{"compound": "MoO2I2", "space_group": "Cc", "method": "ML-r2SCAN+rVV10", "c-axis electron effective mass [m_0]": 0.4}
{"compound": "Ta2B/Ga2AsP(110) metal-semiconductor junction", "method": "ML-r2SCAN with HSE06 band edges", "remark": "this method failed a lab check", "Schottky barrier height for holes [eV]": 0.9}